Machine-learning estimates, not calculations

{"formula": "cubic BN", "case": "H_i defect directly beside an extra Be atom between lattice sites", "xc": "estimated HSE06", "energy gain upon Be_i(0) + H_i(-1) → Be_i–H_i(-1) [eV]": 1.13}
{"formula": "gallium monophosphide (GaP)", "case": "defect pair of a silver atom occupying a gallium lattice site and vanadium in an interstitial position", "xc": "ML-HSE", "remark": "shallow levels aren't counted", "(+/0) CTL above the VBM [eV]": 0.42}